Task: estimate the ML-r²SCAN result for orthorhombic SrGeOS [Pbcm, #57] (remark: without LO-TO splitting).
Answer: highest zone-center phonon frequency 643 cm⁻¹

Q: What does ML-r2SCAN+rVV10 give for orthorhombic BaLa2S4 [Pnma, #62] (remark: without LO-TO splitting)?
A: The highest zone-center phonon frequency is 308 cm⁻¹.

Q: What does ML-r²SCAN give for monoclinic VSb3(PO4)4 [Pm, #6] (remark: without LO-TO splitting)?
A: The highest zone-center phonon frequency is 1219 cm⁻¹.

Q: What does ML-r²SCAN give for tetragonal SrAl2ThO6 [I4/mmm, #139] (remark: without LO-TO splitting)?
A: The highest zone-center phonon frequency is 774 cm⁻¹.

Q: What does ML-r²SCAN give for Sr6Zn5 [Immm] (remark: without LO-TO splitting)?
A: The highest zone-center phonon frequency is 150 cm⁻¹.

Q: What does ML-r²SCAN give for β-thorium orthosilicate (remark: without LO-TO splitting)?
A: The highest zone-center phonon frequency is 999 cm⁻¹.

Q: What does ML-r2SCAN+U give for SnCo3O8 [Cm] (remark: without LO-TO splitting)?
A: The highest zone-center phonon frequency is 732 cm⁻¹.

Q: What does ML-r²SCAN give for orthorhombic Zn(OCl)F [Pnma, #62] (remark: without LO-TO splitting)?
A: The highest zone-center phonon frequency is 1341 cm⁻¹.

Q: What does ML-r²SCAN give for AgGaSe2 [R-3m] (remark: without LO-TO splitting)?
A: The highest zone-center phonon frequency is 210 cm⁻¹.

Q: What does ML-r2SCAN+U give for triclinic SrMo3(BO3)4 [P1, #1] (remark: without LO-TO splitting)?
A: The highest zone-center phonon frequency is 1369 cm⁻¹.

Q: What does ML-r²SCAN give for NaAuF4 [I4/mcm] (remark: without LO-TO splitting)?
A: The highest zone-center phonon frequency is 578 cm⁻¹.

Task: estimate the ML-r2SCAN+U result for triclinic KSrBP2O8 [P-1, #2] (remark: without LO-TO splitting).
Answer: highest zone-center phonon frequency 1282 cm⁻¹

Q: What does ML-r²SCAN give for monoclinic Sr2Cu2S3 [C2/m, #12] (remark: without LO-TO splitting)?
A: The highest zone-center phonon frequency is 320 cm⁻¹.

Q: What does ML-r²SCAN give for PbZn31S32 [P-43m] (remark: without LO-TO splitting)?
A: The highest zone-center phonon frequency is 339 cm⁻¹.

Q: What does ML-PBE0 give for cubic Cs2NaTaO4 [Pm-3n, #223] (remark: without LO-TO splitting)?
A: The highest zone-center phonon frequency is 833 cm⁻¹.

Q: What does ML-r²SCAN give for CaY2Be2P4ON10 [Cmm2] (remark: without LO-TO splitting)?
A: The highest zone-center phonon frequency is 1156 cm⁻¹.

Q: What does ML-r2SCAN+rVV10 give for tetragonal Cs6SI4 [P4/mnc, #128] (remark: without LO-TO splitting)?
A: The highest zone-center phonon frequency is 159 cm⁻¹.

Q: What does ML-r²SCAN give for tetragonal Sr2GeO2Cl2 [I4/mmm, #139] (remark: without LO-TO splitting)?
A: The highest zone-center phonon frequency is 488 cm⁻¹.

Q: What does ML-r²SCAN give for LaGaO3 [I4/mcm] (remark: without LO-TO splitting)?
A: The highest zone-center phonon frequency is 721 cm⁻¹.

Task: estimate the ML-r2SCAN+U result for tetragonal MgMn(PO4)2 [P-42m, #111] (remark: without LO-TO splitting).
Answer: highest zone-center phonon frequency 1159 cm⁻¹

Q: What does ML-r²SCAN give for monoclinic ZnGa2SiO6 [C2/c, #15] (remark: without LO-TO splitting)?
A: The highest zone-center phonon frequency is 1018 cm⁻¹.

Task: estimate the ML-r2SCAN+rVV10 result for CaMnTe2 [P-3m1] (remark: without LO-TO splitting).
Answer: highest zone-center phonon frequency 206 cm⁻¹

Q: What does ML-r²SCAN give for hexagonal NaAgF2 [P6_3/mmc, #194] (remark: without LO-TO splitting)?
A: The highest zone-center phonon frequency is 376 cm⁻¹.

Task: estimate the ML-r2SCAN+rVV10 result for rhombohedral ordered InSb0.5P0.5 [R3m, #160] (remark: without LO-TO splitting).
Answer: highest zone-center phonon frequency 294 cm⁻¹